At the ML-r²SCAN level, TiAl2Ge in I4/mmm shows a plasma energy ħω_p of 4.01 eV.
At the ML-r²SCAN+rVV10 level, amorphous silicon-carbon-oxygen-hydrogen (30 at.% Si, 59 at.% C, 8 at.% O and 3 at.% H, mass density 2.458 g cm⁻³) (remark: a learned potential made the glass) shows an elastic modulus of 191 GPa.